Estimated by a model fitted to DFT

According to estimated r2SCAN+rVV10, Cmc21 MoP2(010) on P21/c MoO2(10-1) has a work of separation of 1.8 J m-2.
According to estimated r2SCAN+rVV10, P-31c Ti6O(10-10) on Pm-3m SmRh(110) has a work of separation of 3.4 J m-2.
According to estimated r2SCAN+rVV10, PdHg (101) deposited on Pd4Se (100) has a work of separation of 2.8 J m-2.
At the estimated r2SCAN+rVV10 level, VIr3 (111) deposited on RbHgF3 (100) (remark: this method failed a lab check: work of separation) shows a work of separation of 2.1 J m-2.
According to estimated r2SCAN+rVV10, P-3m1 Ta2C(10-10) on I41/a HfGeO4(001) (remark: this method failed a lab check: work of separation) has a work of separation of 3.1 J m-2.
At the estimated r2SCAN+rVV10 level, Ag (110) deposited on Ti3AlN (100) shows a work of separation of 2.4 J m-2.
At the estimated r2SCAN+rVV10 level, Ba2ZnAs2 (010) deposited on BAsO4 (100) shows a work of separation of 0.7 J m-2.
At the estimated r2SCAN+rVV10 level, CoB (001) deposited on V3Sn (100) shows a work of separation of 5 J m-2.
According to estimated r2SCAN+rVV10, AlTi4N3 (0001) deposited on AuI (001) (remark: this method failed a lab check: work of separation) has a work of separation of 2.1 J m-2.
At the estimated r2SCAN+rVV10 level, Rh (110) deposited on ZnAl2Se4 (100) (remark: this method failed a lab check: work of separation) shows a work of separation of 2 J m-2.
At the estimated r2SCAN+rVV10 level, the polar orthorhombic hafnia-type ZrO2 (100)/CoAl (110) interface (remark: this method failed a lab check: a work of adhesion's change between two substrates) shows a work of separation of 1.5 J m-2.
At the estimated r2SCAN+rVV10 level, CsPbCl3 (110) deposited on KHgF3 (110) shows a work of separation of 0.5 J m-2.
At the estimated r2SCAN+rVV10 level, La10Si8O3 (10-10) deposited on TaN (10-10) (P-62m) shows a work of separation of 2.8 J m-2.
At the estimated r2SCAN+rVV10 level, Th (110) deposited on SrNb4O6 (001) shows a work of separation of 1.9 J m-2.
According to estimated r2SCAN+rVV10, Fm-3m LiI(100) on F-43m TiCoSb(110) has a work of separation of 0.6 J m-2.
At the estimated r2SCAN+rVV10 level, TiSi2 (021) (Cmcm) deposited on CoAl (110) shows a work of separation of 3.1 J m-2.
According to estimated r2SCAN+rVV10, Tb (0001) deposited on bcc W (111) has a work of separation of 4.2 J m-2.
At the estimated r2SCAN+rVV10 level, TiIr3 (111) deposited on Cu2GeTe3 (121) shows a work of separation of 2.6 J m-2.
According to estimated r2SCAN+rVV10, P-3m1 SiTe2(0001) on Pm-3m ScPt(110) has a work of separation of 1.8 J m-2.
According to estimated r2SCAN+rVV10, P-31c Ti6O(0001) on Fm-3m TaC(100) has a work of separation of 3.9 J m-2.
At the estimated r2SCAN+rVV10 level, V3S (110) deposited on InBi (001) shows a work of separation of 1.2 J m-2.
At the estimated r2SCAN+rVV10 level, P-3m1 Ti2O(10-10) on Fm-3m YSe(100) shows a work of separation of 2.1 J m-2.
According to estimated r2SCAN+rVV10, P6/mmm YGa2(10-11) on P-3m1 ZrTe2(0001) has a work of separation of 0.7 J m-2.
At the estimated r2SCAN+rVV10 level, Pbcn W2C(101) on Fm-3m Rh(111) shows a work of separation of 4.9 J m-2.
According to estimated r2SCAN+rVV10, P-3m1 Co2AlSi2(01-11) on P-6m2 LiPd(10-10) has a work of separation of 3.2 J m-2.
At the estimated r2SCAN+rVV10 level, BaNb4O6 (100) deposited on CoSi2 (110) shows a work of separation of 2.8 J m-2.
According to estimated r2SCAN+rVV10, P4/mmm NbIr(101) on Fm-3m Ir(111) has a work of separation of 5.3 J m-2.
According to estimated r2SCAN+rVV10, Pnma TiB(210) on P63/mmc TaS2(0001) has a work of separation of 1.9 J m-2.
At the estimated r2SCAN+rVV10 level, Pm-3m YZn(111) on Fd-3m TiW(111) [bcc (111)] shows a work of separation of 3.4 J m-2.
According to estimated r2SCAN+rVV10, 1T'-MoTe2 (001) deposited on NiGe (101) has a work of separation of 1.1 J m-2.
At the estimated r2SCAN+rVV10 level, TaB (010) deposited on Cu2SnS3 (010) (remark: this method failed a lab check: work of separation) shows a work of separation of 3.4 J m-2.
According to estimated r2SCAN+rVV10, P-6m2 TaN(11-20) on I4/mcm Ta5Ge3(101) has a work of separation of 4.6 J m-2.